Learned estimates of DFT results for known or invented materials:

Formula; Space group; Case; Theory; Remark; Result
Sr4Ca4Nb5Fe3O24; P1; -; ML-hybrid DFT (HSE06); -; estimated band-gap energy 1.04 eV
Ba3 S2 Se1; P-3m1; -; ML-r2SCAN+rVV10; -; effective mass of holes 1.04 m_0
LaScO3 (001) (orthorhombic perovskite type) with a La (111) overlayer; -; -; ML-r2SCAN+rVV10; this method failed a lab check; separation work 1.54 J/m^2
melt-quenched amorphous Ga0.87Sr0.13Ox; -; -; ML-DFT (r2SCAN); a learned potential made the glass; formation energy per atom (ΔEf) -2.35 eV atom⁻¹
Ga1 In1 N4 Sn1 Zn1; P-42_1m; -; ML-DFT (r2SCAN); -; CBM effective mass 0.095 m_0
C13H24ClPO; P-1; -; ML-hybrid DFT (HSE06); -; estimated band-gap energy 5.37 eV
1L Bi2Se3 in contact with PdBi2; -; -; ML-r2SCAN+rVV10 with HSE06 band edges; this method failed a lab check; electron injection barrier -0.83 eV
Hf1 O6 Sn1 Sr2; Fm-3m; (111)-oriented surface; ML-DFT (r2SCAN); -; specific surface energy 1.81 J/m^2
C10H12CuN8S2; P2_1/c; -; ML-r2SCAN+rVV10; -; CBM effective mass 25.5 m_0
CaGe on AlSb(110); -; -; ML-r2SCAN with HSE06 band edges; this method failed a lab check; electron injection barrier 0.76 eV
Al1 Bi1 O3; Pnma; paired Bi-on-Al and Al-on-Bi antisites, charge: 0; ML-DFT (r2SCAN); -; E_f (close antisite pair) 3.91 eV
Ho12Te2Se3O21; P321; temperature: 300; ML-DFT (r2SCAN); -; direction-averaged phonon thermal conductivity of the isotopically pure crystal at 300 K from the Boltzmann transport equation with r2SCAN 2.11 W m⁻¹ K⁻¹
In0.1875Al0.8125As0.875Sb0.125/GaSb on In0.375Al0.625As(001); -; -; ML-HSE06+SOC; this method failed a lab check; CBO (GaSb relative to In0.1875Al0.8125As0.875Sb0.125) 0.06 eV
amorphous Y51Si42B7 oxynitride with 22% N; -; -; ML-r2SCAN+rVV10; a learned potential made the glass; formation energy per atom (E_form) -2.99 eV atom⁻¹
SiO2/HfO2 (amorphous, oxide dipole layer with Ba/Ge = 75/25); -; -; ML-DFT (r2SCAN); "a learned potential made the glass; this method failed a lab check; the HfO2 is largely crystalline"; gate threshold voltage shift -1.127 V
Na1 Nb3 O16 Te4; P2_1; -; ML-HSEsol; -; formation energy from the elements -1.89 eV atom⁻¹